Output of a DFT surrogate for materials that may not exist:

We ran ML-DD-r²SCANH with spin-orbit coupling on RaInAlSe4 (P4/nbm) and found that its estimated band gap is 3.39 eV.
We ran ML-DFT (r2SCAN) on Eu3Te2S7 (I4/mmm) and found that its estimated band gap is 0.00 eV.